Every entry in this file is a machine-learned estimate of what the listed functional would return, not a calculated or measured result. Some random noise has been added.

ML-r2SCAN+rVV10 relaxed separation work (lower of the values for leaving the impurity on the film or on the substrate) for Ni(111) in contact with ZrO2(111) (baddeleyite structure) across an interface containing F at an areal density of 5.1 nm^-2 (remark: this method failed a lab check: a work of adhesion's change between two substrates): 1.4 J/m2.
The table lists the ML-HSE06 defect-pair binding energy (all species neutral, positive for attraction) for S at an interstitial site and the Ba-on-Ga substitution in adjacent positions in the wurtzite GaN lattice as 1.1 eV.
ML-r2SCAN puts the best-site segregation energy (interface minus semiconductor interior) for Sn at a site normally held by Si at the ScGe/Si(001) interface (remark: an idealized interface) at -0.2 eV.
With the ML-HSE06 functional, the neutral-pair binding energy (positive when the pair is more stable than its separate neutral parts) for the 1NN complex of one O atom in place of a host As atom with Cr at an interstitial site in zinc-blende GaAs works out to about 1.6 eV.
Next is the 1NN complex of substitutional Mo on the Ti site with interstitial Au in rutile TiO2, where ML-HSE06 puts the neutral-state binding energy at 0.32 eV.
The entry for a single Te atom replacing Si at the buried interface of Na-covered Si(001) (remark: an idealized interface) records the ML-r2SCAN segregation energy (final minus initial energy as the dopant leaves the semiconductor interior for the best interface site) as about -3.55 eV.
For the Pd(001)/baddeleyite-type ZrO2(-111) stack with 7.9 Cl atoms per square nanometre between the layers (remark: not checked against measurements), ML-r2SCAN gives the relaxed separation work (lower of the values for leaving the impurity on the film or on the substrate) as 0.1 J/m².
Result for As on a host lattice site at the Pb/Si(110) interface (remark: an idealized interface), ML-r2SCAN level, dopant segregation energy (best interface site relative to the semiconductor interior, negative if the interface is preferred): about -1.22 eV.
Question: For an interface holding 0.85 ML of C between CuAu(101) and WO2(100) (tugarinovite structure) (remark: not checked against measurements), what is the work of separation (relaxed, with the impurity staying on whichever surface gives the lower energy) in ML-r2SCAN? Answer: 0.82 J/m2.
Evaluating the pair binding energy (neutral charge states, negative if unbound) for Co on the Te sublattice in the first coordination shell of vanadium at a site normally held by Te in monolayer MoTe2 with ML-HSE06 gives 1.0 eV.
As for an interstitial Cr atom directly beside an interstitial Cu atom in anatase TiO2 (remark: all defects neutral), the defect-pair binding energy with ML-HSE06 comes out at about 0.3 eV.
